Estimated by a model fitted to DFT

Calculations on K2Pt(111)/strontium metaantimonate (11-20) with ML-estimated r²SCAN+rVV10 yield an ideal work of separation of 1.1 J/m^2.

With ML-estimated r²SCAN+rVV10, we obtain for magnesium chloride (0001)/bismuth triiodide (0001) an ideal work of separation of 0.16 J/m^2.

With ML-estimated r²SCAN+rVV10, we obtain for I4/mmm TaNi2(001) on P63/mmc Ti2GaC(0001) an ideal work of separation of 4.94 J/m^2.

Calculations on Fm-3m ZrC(100) on Im-3m Li(110) with ML-estimated r²SCAN+rVV10 yield an ideal work of separation of 1.43 J/m^2.

Calculations on strontium titanate (100)/LaCuO2(01-12) with ML-estimated r²SCAN+rVV10 yield an ideal work of separation of 1.62 J/m^2.

With ML-estimated r²SCAN+rVV10, we obtain for thulium(0001)/titanium aluminide (110) an ideal work of separation of 2.72 J/m^2.

Calculations on aluminum diboride (0001)/CoGa(111) with ML-estimated r²SCAN+rVV10 yield an ideal work of separation of 4.06 J/m^2.

With ML-estimated r²SCAN+rVV10, we obtain for tin selenide (010) [Cmcm]/hexagonal boron nitride (0001) an ideal work of separation of 0.33 J/m^2.

With ML-estimated r²SCAN+rVV10, we obtain for Cmcm ZrSi(010) on R-3c LaCuO3(01-12) an ideal work of separation of 5.28 J/m^2.

With ML-estimated r²SCAN+rVV10, we obtain for BiCuS2(001)/magnesium silicon arsenide (001) an ideal work of separation of 0.76 J/m^2.

With ML-estimated r²SCAN+rVV10, we obtain for PaAs(100)/copper(I) sulfide (101) (remark: this method failed a lab check: work of separation) an ideal work of separation of 1.33 J/m^2.

Calculations on Nb5B6(010)/indium(101) with ML-estimated r²SCAN+rVV10 yield an ideal work of separation of 2.92 J/m^2.

Calculations on SrZrN2(10-14)/Ge4As2Te7(0001) with ML-estimated r²SCAN+rVV10 yield an ideal work of separation of 0.66 J/m^2.

With ML-estimated r²SCAN+rVV10, we obtain for gold(110)/RbHgF3(110) (remark: this method failed a lab check: work of separation) an ideal work of separation of 0.99 J/m^2.

With ML-estimated r²SCAN+rVV10, we obtain for tantalum phosphide (103)/sodium lutetium sulfide (10-14) (remark: this method failed a lab check: work of separation) an ideal work of separation of 0.56 J/m^2.

Calculations on silver(001) on top of zinc aluminate (001) with ML-estimated r²SCAN+rVV10 (remark: this method failed a lab check: a work of adhesion's change between two substrates) yield an ideal work of separation of 0.81 J/m^2.

Calculations on Pnma SnS(100) on P42/mnm ZnF2(110) with ML-estimated r²SCAN+rVV10 yield an ideal work of separation of 0.43 J/m^2.

Calculations on platinum(111)/yttrium orthoaluminate (110) with ML-estimated r²SCAN+rVV10 (remark: this method failed a lab check: work of separation) yield an ideal work of separation of 1.28 J/m^2.

With ML-estimated r²SCAN+rVV10, we obtain for Fd-3m Bi2Ru2O7(100) on P4/mbm RbAlF4(111) (remark: this method failed a lab check: work of separation) an ideal work of separation of 0.55 J/m^2.

With ML-estimated r²SCAN+rVV10, we obtain for ThIr5(10-10)/Cu3Sn(021) an ideal work of separation of 3.59 J/m^2.

Calculations on iron platinum (001)/cuprous chromite (1-102) with ML-estimated r²SCAN+rVV10 (remark: this method failed a lab check: work of separation) yield an ideal work of separation of 2.14 J/m^2.

Calculations on Fm-3m HfN(100) on Pbam Ca2SnO4(010) with ML-estimated r²SCAN+rVV10 (remark: this method failed a lab check: work of separation) yield an ideal work of separation of 2.72 J/m^2.

Calculations on lanthanum monotelluride (100)/ZrCoBi(110) with ML-estimated r²SCAN+rVV10 (remark: this method failed a lab check: work of separation) yield an ideal work of separation of 1.29 J/m^2.

With ML-estimated r²SCAN+rVV10, we obtain for trititanium aluminide (10-10)/scandium diboride (11-20) an ideal work of separation of 3.76 J/m^2.

With ML-estimated r²SCAN+rVV10, we obtain for TaNi2(001)/LaZn5(10-10) an ideal work of separation of 3.51 J/m^2.

Calculations on P42/mmc PtS(110) on P41212 TeO2(101) with ML-estimated r²SCAN+rVV10 yield an ideal work of separation of 0.68 J/m^2.

With ML-estimated r²SCAN+rVV10, we obtain for V3S(110)/Pt5Se4(001) an ideal work of separation of 2.24 J/m^2.

Calculations on AgMg(110) on top of Al-terminated Ti2AlC(0001) with ML-estimated r²SCAN+rVV10 (remark: this method has passed no lab check, and failed one on pairs that react) yield an ideal work of separation of 2.15 J/m^2.

Calculations on Pm-3m Ti3AlN(110) on C2/m CuAl(001) with ML-estimated r²SCAN+rVV10 yield an ideal work of separation of 3.95 J/m^2.

Calculations on zirconium diboride (10-11)/Ta4AlC3(0001) with ML-estimated r²SCAN+rVV10 yield an ideal work of separation of 4.33 J/m^2.

With ML-estimated r²SCAN+rVV10, we obtain for tetrapalladium sulfide (001)/AlInP2(001) [zincblende (100)] (remark: this method failed a lab check: work of separation) an ideal work of separation of 2.71 J/m^2.

Calculations on aluminum diboride (10-12)/magnesium antimonide (10-11) with ML-estimated r²SCAN+rVV10 (remark: this method failed a lab check: work of separation) yield an ideal work of separation of 0.89 J/m^2.